- LaInRe2B13 (lanthanum indium rhenium boride) in #225, (100) slab: ML-r²SCAN work function 4.19 eV
- Nb4VSe8 in P63/mmc, (0001) surface: ML-r²SCAN work function 4.18 eV